Machine-learning estimates, not calculations

compound & space group & system & method & result \\
\hline
2H-MoS2 & - & single Fe interstitial and Se at a site normally held by S on neighbouring sites & ML-HSE06 & charge-neutral pair binding energy -0.03 eV \\
hexagonal La2O3 & - & interstitial Be adjacent to Y on the La sublattice & surrogate HSE06 & neutral binding energy 0.18 eV \\
rutile GeO2 & - & Be-on-Ge substitution and the Mg-on-Ge substitution side by side & surrogate HSE06 & fixed-charge binding energy (q = -1) 1.25 eV \\
monoclinic HfO2 & - & complex of an Ag_Hf substitution and an Y atom occupying a Hf site & ML-HSE06 & binding energy (positive if they attract) (Ag_Hf(+1) + Y_Hf(0) → Ag_Hf–Y_Hf(+1)) 0.74 eV \\
Hf0.5Zr0.5O2 in hafnia's polar orthorhombic form, with Hf and Zr in alternate (001) planes & - & complex of the Al_Zr substitutional defect and the Sb-on-Zr substitution at nearest-neighbour separation & ML-estimated HSE06 & binding energy (positive if they attract) (Al_Zr(+1) + Sb_Zr(+1) → Al_Zr–Sb_Zr(+2)) 0.14 eV \\
orthorhombic Si2N2O & - & nearest-neighbor pair of a V_Si vacancy and scandium replacing a silicon atom & ML-predicted HSE06 & stabilization energy of the pair in Sc_Si(0) + v_Si(+1) → Sc_Si–v_Si(+1) 2 eV \\
wurtzite GaN & - & Co_i-N_i pair & ML-estimated HSE06 & charge-conserving binding energy for Co_i(+2) + N_i(+1) → Co_i–N_i(+3) -0.3 eV \\
diamond & - & Cr at an interstitial site as a nearest neighbour of a single C vacancy & ML-HSE06 & Fermi-level-dependent binding energy at the conduction band's bottom 7.35 eV \\
β-SiC & - & defect pair of B replacing Si and vanadium in an interstitial position & ML-HSE06 & binding energy of the complex (neutral defects, energy released on pairing) 3.47 eV \\
tetragonal SrTiO3 & - & Al on Ti's site next to interstitial Cl & ML-predicted HSE06 & binding energy of the 0 complex 0.33 eV \\
wurtzite ZnO & P63mc & Hf in place of one Zn atom paired with Y replacing a Zn atom & estimated HSE06 & binding energy at E_F = the valence band's top -0.83 eV \\
In0.5Ga0.5As, with In and Ga in alternate (001) planes (the real alloy is mostly random) & - & N on As's site next to Sr on Ga's site & surrogate HSE06 & binding energy (positive if they attract) (N_As(0) + Sr_Ga(-1) → N_As–Sr_Ga(-1)) 0.91 eV \\
bulk hexagonal BN & - & P on B's site next to Si on B's site & estimated HSE06 & binding energy at E_F = mid-gap 0.38 eV \\
α-Al2O3 & R-3c & complex of an Y_Al substitution and an extra, interstitial Be atom & ML-estimated HSE06 & binding energy at E_F = the conduction band's bottom 0.58 eV \\
2H-WSe2 & P63/mmc & nearest-neighbor pair of a Na interstitial and Li replacing a W atom & ML-predicted HSE06 & complex binding energy, Li_W(-2) + Na_i(+1) → Li_W–Na_i(-1) 1.14 eV \\
cuprite (cuprous oxide) & - & vanadium interstitial defect paired with strontium replacing copper & estimated hybrid DFT (HSE06) & association energy for $\mathrm{Sr_{Cu}}$[+] + $\mathrm{vanadium_{i}}$[2+] ⇌ ($\mathrm{Sr_{Cu}}$-$\mathrm{vanadium_{i}}$)[3+] (positive if bound) -0.83 eV \\